Predictions of a model fitted to DFT for materials that may not exist

monolayer GaTe on HfTe2 was studied in ML-r2SCAN+rVV10, where its ideal work of separation (unrelaxed) equals 0.2 J/m2. Within ML-r2SCAN, Mn2Ir2Pt4P3 (I41md) is found to have a bulk elastic modulus of 201 GPa. Within ML-r2SCAN, ZnIn2AgSn3 (Cm) is found to have a rigidity modulus of 13 GPa. Within ML-HSE06 + SOC, the In0.375Ga0.625As0.5625P0.4375/InAlP (In fraction 0.1875) heterojunction (substrate: GaAs(001)) (remark: this method failed a lab check) is found to have a conduction band offset (In0.1875Al0.8125P relative to In0.375Ga0.625As0.5625P0.4375) of 0.0 eV. Within ML-r2SCAN, the SiGe(001)–Pd5B2 interface is found to have a specific interface energy γi of 0.1 J/m2. ScPtAs (F-43m) was studied in ML-r2SCAN, where its formation energy from the elements equals -1.3 eV/atom. FeZrO3 (P-1) was studied in ML-r2SCAN+U, where its bulk elastic modulus equals 170 GPa. glassy Hf0.73Al0.17La0.1O1.24N0.41 was studied in ML-r2SCAN with HSE06's shift (remark: a learned potential made the glass; this method failed a lab check), where its estimated Tauc band gap equals 3.9 eV.